All results below come from a machine-learned surrogate that estimates what the named method would give; none is a calculation or measurement. Some random noise has been added.

For reference, the ML-estimated r2SCAN meta-GGA work of separation after relaxation for an overlayer of Al(001) on Ga2O3(010) (β-gallia type) with 1.0e15 fluorine atoms per square centimetre at the buried interface (remark: not checked against measurements) is 1.5 J/m².
[ML-estimated r2SCAN+rVV10] The relaxed work of adhesion for Ta(110) in contact with Mn5Si3-type Ti5Si3(10-10) across an interface containing sulfur at a dose of 1.3e15 cm^-2 (remark: this method has passed no lab check, and failed one on pairs that react) is 2.4 J/m².
System: Ca(001) in contact with WC-terminated ζ-Fe2N-type W2C(110) across an interface containing 13.4 carbon atoms per square nanometre (remark: not checked against measurements); functional: ML-estimated r2SCAN meta-GGA; interfacial work of separation (both surfaces relaxed, impurity retained by the one that binds it more strongly): about 1.5 J/m².
If ML-estimated r2SCAN+rVV10 is used for the Ag(111)/Ca-terminated orthorhombic perovskite-type CaSnO3(010) junction incorporating a sheet density of 1.1e15 hydrogen atoms per cm² (remark: this method failed a lab check: a work of adhesion's change between two substrates), the resulting relaxed film-substrate work of separation is 1.1 J/m².
